Calculated results with some random noise added

Q: What does approximate HSE give for the (S_O–Li_i) defect complex in monoclinic HfO2 in P21/c (remark: some electrons of S_O–Li_i(0) may be the host's own; a level of S_O–Li_i may be missing)?
A: The binding energy of the complex for neutral defects (positive = bound) is 0.92 eV.